Learned estimates of DFT results (not simulated directly)

| compound | space group | functional | result |
|---|---|---|---|
| SrO(001) with a Ti(0001) overlayer | - | ML-r2SCAN+rVV10 with HSE06 band edges | electron barrier 0.54 eV |
| Cs3Ge2(CO3)3I | C2/m, No. 12 | ML-r²SCAN | hole mass 3.7 m_e |